BaMgBe₂(BO₃)₂F₂ (P3̄) by ML-r2SCAN shifted to the HSE06 gap => refractive index at 589 nm 1.65